GaInO$_4$Zn (R3m, #160), migration of the oxygen vacancy, ion charge: -2, path: the easiest | ML-r²SCAN on a learned potential's paths | migration barrier: 1.29 eV
PdS$_2$ (Pbca, #61), nitrogen atom occupying a sulfur lattice site | ML-r²SCAN+rVV10 with HSE06 band edges (remark: further charges may be stable) | ε(+/0) − E$_v$: 0.13 eV
CdCl$_3$Rb (Pnma, #62), lithium atom occupying a cadmium lattice site, at the chemical potential limit most favorable to the defect | ML-r²SCAN+rVV10 with HSE06 band edges (remark: further charges may be stable) | formation energy ΔE$_f$ with the Fermi level at the center of the bandgap: 0.26 eV
cubic SrF$_2$(110)/tetragonal CsAuCl$_3$(112) | ML-r²SCAN+rVV10 with HSE06 band edges | valence-band offset (film minus the substrate): -2.57 eV
Mg$_3$Nb$_2$O$_8$ (Cmce, #64), nitrogen atom occupying an oxygen lattice site | ML-r²SCAN with HSE06 band edges (remark: further charges may be stable) | ε(0/-) − E$_v$: 2.48 eV
TiTa26Pd27 (R-3m) | ML-r²SCAN | predicted VBM–CBM gap: 0.00 eV
Al (P6$_3$/mmc, #194), Mo at infinite dilution | ML-r²SCAN | solution enthalpy referenced to the pure solute element: -0.71 eV
BeSb$_2$Sn (I$\bar{4}$2d, #122) | ML-r²SCAN+rVV10 | orientation-averaged linear expansion coefficient α(300 K): 6.4 10⁻⁶/K
ZnTe/InSb heterojunction, pseudomorphic on In$_{0.25}$Al$_{0.75}$Sb(001) | ML-HSE06 with spin–orbit coupling (remark: this method failed a lab check) | conduction-band offset (second layer minus the first layer): -0.80 eV
CrMo$_6$V (C2/m, #12) | ML-r²SCAN | predicted VBM–CBM gap: 0.00 eV
Si(SeO3)2 (Pa-3), O vacancy | ML-HSE06 (remark: further charges may be stable) | ε(0/-) − E$_v$: 5.21 eV
Sc16W15MoN48 (R3) | ML-r²SCANh | ΔH$_f$: -1.08 eV atom⁻¹